{"compound": "Ti₃Ga/CdSe(10-10) interface", "method": "ML-r2SCAN meta-GGA", "areal energy density of the interface [J/m^2]": -0.14}
{"compound": "ZrNi₃/AlN(10-10) interface", "method": "ML-r2SCAN meta-GGA", "areal energy density of the interface [J/m^2]": 1.90}
{"compound": "NbNi₃/Si(100) interface, with interfacial Sb", "method": "ML-r2SCAN meta-GGA", "areal energy density of the interface [J/m^2]": 0.37}
{"compound": "VGe2 on AlGaAs2(001)", "method": "ML-r2SCAN meta-GGA", "areal energy density of the interface [J/m^2]": 1.15}
{"compound": "NbSi₂/AlGaSb₂(001) interface", "method": "ML-r2SCAN meta-GGA", "areal energy density of the interface [J/m^2]": 1.52}
{"compound": "MgY/AlAs(110) interface", "method": "ML-r2SCAN meta-GGA", "areal energy density of the interface [J/m^2]": -1.19}
{"compound": "Nb2AlC on diamond(110)", "method": "ML-r2SCAN meta-GGA", "areal energy density of the interface [J/m^2]": 2.87}
{"compound": "TiS/4H-SiC(0001) interface", "method": "ML-r2SCAN meta-GGA", "areal energy density of the interface [J/m^2]": 1.65}
{"compound": "TaRh₃/GaN(000-1) interface", "method": "ML-r2SCAN meta-GGA", "areal energy density of the interface [J/m^2]": 1.74}
{"compound": "Ag3Sb on AlGaAs2(110)", "method": "ML-r2SCAN meta-GGA", "areal energy density of the interface [J/m^2]": 0.73}
{"compound": "In/H-terminated diamond(110) interface", "method": "ML-r2SCAN meta-GGA", "areal energy density of the interface [J/m^2]": -0.62}
{"compound": "ScZn/Ge(111) interface", "method": "ML-r2SCAN meta-GGA", "areal energy density of the interface [J/m^2]": -0.52}
{"compound": "Gd/AlSb(001) interface", "method": "ML-r2SCAN meta-GGA", "areal energy density of the interface [J/m^2]": -2.00}
{"compound": "ScAs on GaN(000-1)", "method": "ML-r2SCAN meta-GGA", "areal energy density of the interface [J/m^2]": 1.10}
{"compound": "WN on InAlAs2(110)", "method": "ML-r2SCAN meta-GGA", "areal energy density of the interface [J/m^2]": -1.15}
{"compound": "Ta₂Si/InGaAs₂(110) interface", "method": "ML-r2SCAN meta-GGA", "areal energy density of the interface [J/m^2]": 1.36}
{"compound": "Ag/ZnSe(001) interface", "method": "ML-r2SCAN meta-GGA", "areal energy density of the interface [J/m^2]": 0.79}
{"compound": "Mo₂N/β-Ga₂O₃(100) interface", "method": "ML-r2SCAN meta-GGA", "areal energy density of the interface [J/m^2]": 1.04}
{"compound": "Zr₂Ga/AlGaAs₂(001) interface", "method": "ML-r2SCAN meta-GGA", "areal energy density of the interface [J/m^2]": -0.06}
{"compound": "TiTe/GaSb(100) interface", "method": "ML-r2SCAN meta-GGA", "areal energy density of the interface [J/m^2]": 0.37}
{"compound": "AuCu/AlP(110) interface", "method": "ML-r2SCAN meta-GGA", "areal energy density of the interface [J/m^2]": 0.88}
{"compound": "VCoSi on ZnO(000-1)", "method": "ML-r2SCAN meta-GGA", "areal energy density of the interface [J/m^2]": 0.49}
{"compound": "Nb₃Pt/SiGe(110) interface", "method": "ML-r2SCAN meta-GGA", "areal energy density of the interface [J/m^2]": 0.48}
{"compound": "Hf₂Cu/Si(111) interface, with interfacial Te", "method": "ML-r2SCAN meta-GGA", "areal energy density of the interface [J/m^2]": 0.17}